Within ML-r²SCAN, a (10-11) slab of ErCuIn (P-62m, hexagonal) is found to have a WF of 3.61 eV.

Within ML-r²SCAN+rVV10 with HSE06 band edges, an orthorhombic Ag$_3$Sn(100) contact to half-Heusler YPtSb(110) (remark: this method failed a lab check) is found to have an n-type barrier height of 0.67 eV.

Within ML-r²SCAN, Ni$_2$IrGa (P4/mmm, tetragonal) is found to have a plasma frequency ω$_p$ of 4.94 eV.

Within ML-r²SCAN, IrSnO$_4$ (I4$_1$md, tetragonal) (remark: without LO-TO splitting) is found to have a top zone-centre optical mode of 767 cm^-1.

Within ML-r²SCAN, CaLaZnTaO6 (P21) is found to have a predicted E$_g$ of 4.47 eV.

Within ML-r²SCAN, Au$_2$Pb deposited on AlN(0001) is found to have a specific interface energy γ$_i$ of 1.63 J m⁻².

AcNbON$_2$ (P4mm, tetragonal) (at a temperature of 300 K) was studied in ML-r²SCAN, where its isotopically pure lattice thermal conductivity equals 9.3 W m⁻¹ K⁻¹.

the In$_{0.375}$Al$_{0.3125}$Ga$_{0.3125}$As–In$_{0.3125}$Al$_{0.6875}$As$_{0.5625}$Sb$_{0.4375}$ heterointerface on GaAs(001) was studied in ML-HSE06 + spin-orbit coupling (remark: this method failed a lab check), where its barrier height for holes going from the first layer to the second layer equals -0.47 eV.

Within ML-HSE06, La$_2$Ni$_4$Pd$_3$Pt$_3$ (P-62m, hexagonal) is found to have a predicted E$_g$ of 0.00 eV.

Within ML-r²SCAN, quasi-harmonic to first order, La$_2$RuMg$_4$B$_4$ (Fmmm, orthorhombic) is found to have an average linear CTE at 300 K (r2SCAN) of 11.7 ppm/K.

Within ML-r²SCAN, a (100) slab of CoBe$_4$Al (F-43m, cubic) is found to have a WF of 4.50 eV.

Within ML-r²SCAN+rVV10, Ca$_4$SiBr$_4$ (C2/m, monoclinic) is found to have a hole effective mass m$_p$* of 0.86 mₑ.

Rb3OF (C2/c) was studied in ML-r²SCAN0, where its ε(0) equals 7.8.

Within ML-r²SCAN, a (110) slab of Pd$_{24}$Rh$_5$ (I-43m, cubic) is found to have a surface energy of 1.77 J m⁻².

Within ML-HSE06, melt-quenched amorphous Sr$_{20.3}$Ga$_{16.7}$La$_{8.1}$O$_{49.4}$N$_{5.5}$ (remark: a learned potential made the glass) is found to have a predicted energy gap including band tails of 3.60 eV.

Within an ML model of the study of a defect (r²SCAN, against HSE06's band edges), the Al interstitial (Al$_{\mathrm{i}}$) in ZrOSe (P2$_1$3, cubic) (remark: further charges may be stable) is found to have a defect formation energy (DFE) with E$_F$ at the center of the band gap, under defect-favoring growth conditions of 3.39 eV.

Within ML-r²SCAN with HSE06's shift, melt-quenched amorphous Si$_{27.9}$Mg$_{10.3}$O$_{53.1}$N$_{8.7}$ (remark: a learned potential made the glass; this method failed a lab check) is found to have a predicted E$_{Tauc}$ of 5.85 eV.

Within ML-HSE06, on the structure from r²SCAN, beryllium molybdate (BeMoO$_4$) (P3$_1$21, trigonal) is found to have an ion-clamped dielectric constant from the HSE06 hybrid functional of 2.81.

A (100) slab of Na$_4$Mg$_3$H$_{10}$ (Cmce, orthorhombic) (from the bulk band edges) was studied in ML-HSE06, where its ionisation energy equals 5.70 eV.

Within ML-r²SCAN+rVV10, MgCs2SiTe4 (P2/c, monoclinic) is found to have a predicted E$_g$ of 1.75 eV.

Within ML-r²SCAN+rVV10, MgBe$_3$As$_4$ (Pna2$_1$, orthorhombic) is found to have a predicted E$_g$ of 0.72 eV.

the In$_{0.4375}$Al$_{0.5}$Ga$_{0.0625}$P–MgSSe (Se fraction 0.4375) heterointerface on GaAs(001) was studied in ML-HSE06 + spin-orbit coupling (remark: this method failed a lab check), where its barrier height for holes going from the first layer to the second layer equals 1.39 eV.

Fe(110) on top of BaO(001) was studied in ML-r²SCAN+rVV10 with HSE06 band edges, where its n-type barrier height equals 0.68 eV.

Ce$_4$Zr$_8$C$_5$N$_3$ (Pm-3m, cubic) was studied in ML-r²SCAN, where its formation enthalpy equals -0.96 eV atom⁻¹.